Estimates from a network trained on simulations (not simulated directly):

When the interface of In0.5Ga0.5As0.0625Sb0.9375 with In0.3125Ga0.6875As0.25Sb0.75 (substrate: GaSb(001)) is calculated with ML-HSE06 with spin–orbit coupling (remark: this method failed a lab check), the hole barrier from the first layer into the second is 0.19 eV.
We ran ML-r²SCAN on Al9La3P2 [P-3m1, no. 164] and found that its bulk modulus is 74 GPa.